Surrogate-model predictions

When pyrochlore calcium pyrotantalate (110) with a cubic YIr<sub>2</sub>(110) overlayer is calculated with estimated r²SCAN+rVV10 (remark: this method failed a lab check: work of separation), the work of separation is 1.2 J/m2. When Pm-3m LaB6(111) on Pm-3m SrMg(111) is calculated with estimated r²SCAN+rVV10, the work of separation is 1.76 J/m2. We ran estimated r²SCAN+rVV10 on Fm-3m Co(110) on Fddd TiSi2(111) and found that its work of separation is 3.93 J/m2. We ran estimated r²SCAN+rVV10 on the silver(001)/tantalum pentoxide (111) interface (remark: this method failed a lab check: a work of adhesion's change between two substrates) and found that its work of separation is 0.61 J/m2. When hexagonal tungsten carbide (10-10) with a hexagonal magnesium(0001) overlayer is calculated with estimated r²SCAN+rVV10, the work of separation is 2.73 J/m2. When bcc tungsten(100) with a hexagonal LaGa<sub>2</sub>(0001) overlayer is calculated with estimated r²SCAN+rVV10, the work of separation is 3.98 J/m2. When fcc gold(100) with a hcp thallium(0001) overlayer is calculated with estimated r²SCAN+rVV10, the work of separation is 1.77 J/m2. When orthorhombic Ca<sub>3</sub>VN<sub>3</sub>(001) with a hexagonal SrPd<sub>5</sub>(10-10) overlayer is calculated with estimated r²SCAN+rVV10 (remark: this method failed a lab check: work of separation), the work of separation is 2.83 J/m2. We ran estimated r²SCAN+rVV10 on C2/c Cu6Sn5(110) on I41/amd YSi2(001) and found that its work of separation is 2.08 J/m2. When orthorhombic YGe(010) with an AlB2-type yttrium disilicide (11-20) overlayer is calculated with estimated r²SCAN+rVV10, the work of separation is 1.59 J/m2. When X<sub>1</sub>-La<sub>2</sub>SiO<sub>5</sub>(100) with a cubic YZn(110) overlayer is calculated with estimated r²SCAN+rVV10 (remark: this method failed a lab check: work of separation), the work of separation is 1.39 J/m2. When trigonal CaO<sub>2</sub>H<sub>2</sub>(0001) with a perovskite SrBiO<sub>3</sub>(011) overlayer is calculated with estimated r²SCAN+rVV10, the work of separation is 0.74 J/m2. When the rhodium(111)/bismuth oxychloride (001) interface is calculated with estimated r²SCAN+rVV10 (remark: this method failed a lab check: a work of adhesion's change between two substrates), the work of separation is 0.58 J/m2. We ran estimated r²SCAN+rVV10 on L10 NbIr(101) with a hexagonal strontium(10-10) overlayer and found that its work of separation is 2.07 J/m2. When bcc molybdenum(110) with a tantalum nitride (11-20) [P-62m] overlayer is calculated with estimated r²SCAN+rVV10, the work of separation is 3.89 J/m2. When 2H-AgAlO<sub>2</sub>(10-10) with a tetragonal lanthanum oxyfluoride (100) overlayer is calculated with estimated r²SCAN+rVV10, the work of separation is 0.83 J/m2. When C2/c Lu2SiO5(10-1) on R-3m SrNiF6(11-20) is calculated with estimated r²SCAN+rVV10, the work of separation is 1.08 J/m2. When Pm-3m SrHg(100) on F-43m GaP(100) is calculated with estimated r²SCAN+rVV10 (remark: this method failed a lab check: work of separation), the work of separation is 2.38 J/m2. We ran estimated r²SCAN+rVV10 on monoclinic gallium oxide (100) with a tetragonal TiAlN<sub>2</sub>(110) [rock salt (100)] overlayer (remark: this method failed a lab check: work of separation) and found that its work of separation is 2.89 J/m2. We ran estimated r²SCAN+rVV10 on cubic Ca<sub>3</sub>SnO(110) with a trigonal hafnium ditelluride (0001) overlayer (remark: this method failed a lab check: work of separation) and found that its work of separation is 0.85 J/m2. When hexagonal vanadium diboride (10-12) with a tetragonal dizirconium silicide (001) overlayer is calculated with estimated r²SCAN+rVV10, the work of separation is 4.45 J/m2. We ran estimated r²SCAN+rVV10 on F-43m ZrCoBi(100) on I4/mmm Sr2TiO4(001) and found that its work of separation is 1.03 J/m2. When L10 platinum manganese (110) with a cubic yttrium dihydride (110) overlayer is calculated with estimated r²SCAN+rVV10, the work of separation is 2.38 J/m2. We ran estimated r²SCAN+rVV10 on tetragonal iron trigallide (001) with an orthorhombic chrome carbide (001) overlayer (remark: this method failed a lab check: work of separation) and found that its work of separation is 3.4 J/m2.